Surrogate-model predictions

When a C atom occupying an O site next to Ca at a Sn site in rutile SnO2 is calculated with estimated HSE06, the charge-neutral pair binding energy is 5.76 eV.

We ran ML-estimated HSE06 on the Pd_Si-Cu_i pair in diamond cubic Si and found that its equilibrium binding energy at the valence band's top is 0.09 eV.

We ran estimated HSE06 on the B_Cd-Te_Cd pair in zinc-blende CdTe in F-43m and found that its binding energy with the Fermi level at the conduction band's bottom is 0.16 eV.

When interstitial B in charge state +1 in orthorhombic Si2N2O is calculated with ML-predicted r2SCAN, the kinetic barrier to long-range diffusion is 1.39 eV.

When fluorine hopping via vacancies in TiO2 in I41/amd (anatase, on O's site, paired with a vacancy of O, charge +1) is calculated with ML-estimated HSE06, the activation energy for migration is 2.43 eV.

When the Cr_i-Li_i pair in monoclinic HfO2 is calculated with ML-HSE06 (remark: shallow levels aren't counted), the charge transition level (+4/+3) below the conduction band minimum is 3.76 eV.

When Cu at an interstitial site as a nearest neighbour of Sn substituting for Al in α-Al2O3 is calculated with ML-estimated HSE06, the binding energy for Sn_Al(-1) + Cu_i(-1) → Sn_Al–Cu_i(-2) is 0.82 eV.

We ran ML-estimated HSE06 on a nearest-neighbor pair of an In_Si substitution and substitutional gallium on the silicon sublattice in beta-Si3N4 in P63/m and found that its fixed-charge binding energy for Ga_Si(0) + In_Si(-1) → Ga_Si–In_Si(-1) is 0.17 eV.